formula, space group, case, theory, remark, result
Cs2BiO, P4/nmm, (110) slab, ML-DFT-r2SCAN, -, surface energy 0.14 J/m2
In6GaSn2, C2/m, -, ML-DFT-r2SCAN, -, shear modulus of elasticity 6.9 GPa
rhombohedral LaAlO3(10-14) with a CuAl2(211) overlayer, -, -, ML-r2SCAN+rVV10 with HSE06 band edges, this method failed a lab check, n-type Schottky barrier 0.97 eV
SrAlGa2Ge2, P2/c, -, ML-DFT-r2SCAN, -, estimated E_g 0.00 eV
amorphous Si92Ti8 oxynitride with 10% N, -, -, ML-DFT-r2SCAN, a learned potential made the glass, formation energy -2.70 eV/atom
amorphous silicon aluminum lanthanum oxide (Si0.4Al0.35La0.25O1.7), -, -, ML-DFT-r2SCAN, a learned potential made the glass, formation energy -3.22 eV/atom
Ba8CS6, Fm-3m, -, ML-DFT-r2SCAN, -, bulk modulus B_0 37.8 GPa
amorphous (Y0.37Sc0.34La0.29)2O3, -, -, ML-r2SCAN+rVV10, a learned potential made the glass, Young's modulus (Y) 106 GPa
amorphous Al44Si40Na16 oxide, -, -, ML-r2SCAN+rVV10, a learned potential made the glass, Young's modulus (Y) 80 GPa
LiNbGa14O24, P21/m, -, ML-DFT-HSE06, -, estimated E_g 4.17 eV
pyrochlore Er2V2O7, -, -, ML-DFT-HSE06, -, ion-clamped dielectric constant 5.46
K2Pt(111) with an Al(111) overlayer, -, -, ML-r2SCAN+rVV10 with HSE06 band edges, this method failed a lab check, n-type Schottky barrier 0.43 eV
Ru2HgS5, Pnma, -, ML-r2SCAN+rVV10, -, shear modulus of elasticity 53 GPa
amorphous niobium tungsten scandium oxide (Nb0.57W0.22Sc0.21O2.4), -, -, ML-r2SCAN with HSE06's shift, a learned potential made the glass; this method failed a lab check, estimated Tauc optical gap 4.18 eV
AcTaO4, Pnma, "neutral Ac vacancy, actinium chemical potential at its upper limit", ML-r2SCAN+U, -, formation enthalpy 13.85 eV
"amorphous Mo-Si (9 at.% Si, balance Mo)", -, -, ML-DFT-r2SCAN, a learned potential made the glass, dens. 9.47 g/cm^3
amorphous Al41Hf33Si26 oxide, -, -, ML-r2SCAN+rVV10, a learned potential made the glass, formation energy -3.30 eV/atom
AgTeSe4, P2/c, (001) slab, ML-DFT-r2SCAN, -, surface energy 0.14 J/m2
Ca2Al5Ag17Sn7Ru21, R-3m, -, ML-DFT-r2SCAN, -, bulk modulus B_0 132 GPa
Ba9GeRh2S12I8, P1, -, ML-DFT-HSE06, -, estimated E_g 2.03 eV
BiAs3S6, Cmm2, -, ML-r2SCAN+rVV10, -, estimated E_g 1.14 eV
amorphous Zn52Ag38B7Sn3 oxide, -, -, ML-r2SCAN+rVV10, a learned potential made the glass, dens. 6.29 g/cm^3
V3Te4Se2, C2/m, -, ML-r2SCAN+rVV10, -, shear modulus of elasticity 20.9 GPa
ScAl7, P4/mmm, -, ML-DFT-r2SCAN, -, ΔH_f -0.17 eV/atom